- tetragonal Th6 Zn23 [I4<sub>1</sub>/a, #88]: ML-r2SCAN, quasi-harmonic to first order average linear CTE at 300 K (r2SCAN) 15.3 ×10⁻⁶ K⁻¹